Surrogate-model predictions

formula  theory  remark  work of separation [J/m²]
Im-3m W(110) on R-3m SrCN2(11-20)  ML-r2SCAN+rVV10  this method failed a lab check: work of separation  1.02